These notes report only estimates from a machine-learned model of what the named methods would give, not calculations or measurements. Some random noise has been added.

[ML-predicted r²SCAN] The interfacial segregation energy for substitutional aluminum at the interface between TaSn2 and SiGe (001) (remark: an idealized interface) is -0.87 eV.
What does ML-predicted r²SCAN give for the segregation energy (final minus initial energy as the dopant leaves the semiconductor interior for the best interface site) of a single sulfur interstitial at an interface site in the V5Si3/SiGe (110) stack (remark: an idealized interface)? -3.1 eV.
The bulk-to-interface segregation energy that ML-predicted r²SCAN assigns to the amorphous Al2Ti2O7/Si (001) heterointerface hosting the vanadium interstitial (remark: an idealized interface; a learned potential made the glass) is -0.7 eV.
For beryllium at a site normally held by Ge placed at the Sc3Si5-on-Ge (001) interface (remark: an idealized interface), the ML-predicted r²SCAN best-site segregation energy (interface minus semiconductor interior) is -1.02 eV.
ML-predicted r²SCAN puts the segregation energy for aluminum at a site normally held by Si at the interface between VGe2 and SiGe (001) (remark: an idealized interface) at -0.64 eV.
Result for an interface between V3Ir (relaxed from COD 1523683) and Si (001) containing tellurium occupying one Si site (remark: an idealized interface), ML-predicted r²SCAN level, dopant segregation energy: -2.6 eV.
With ML-predicted r²SCAN, the dopant segregation energy (best interface site relative to the semiconductor interior, negative if the interface is preferred) for a single hafnium interstitial at the boundary between Si (001) and a film of PtGe2 (remark: an idealized interface) is -2.3 eV.
For the interface segregation energy of a single boron interstitial at the interface between Mo2C and SiGe (001) (remark: an idealized interface), ML-predicted r²SCAN yields -3.69 eV.
Evaluating the interface segregation energy (lowest-energy interface site minus semiconductor bulk site) for substitutional selenium in the interfacial region of Ir/Si (001) (remark: an idealized interface) with ML-predicted r²SCAN gives -2.27 eV.
The ML-predicted r²SCAN number for the interface segregation energy (referenced to the dopant inside the semiconductor, negative if the best interface site attracts it) of substitutional magnesium placed at the ZrSi-on-Si (110) interface (remark: an idealized interface) is -2.21 eV.
Note that the ML-predicted r²SCAN interfacial dopant segregation energy for an extra fluorine atom between lattice sites at an interface site in the Nb3Ge/Si (111) stack (remark: an idealized interface) is about -2.0 eV.
The ML-predicted r²SCAN functional places the segregation energy (final minus initial energy as the dopant leaves the semiconductor interior for the best interface site) for a single zinc interstitial placed at the Hf5Ge3-on-Si (111) interface (remark: an idealized interface) at -2.3 eV.
Checked the ML-predicted r²SCAN interfacial segregation energy (energy at the preferred interface site, taking the semiconductor interior as zero) for arsenic at a site normally held by Si at the interface of Si (110) with an overlayer of ErSi (remark: an idealized interface) and got about -0.6 eV.
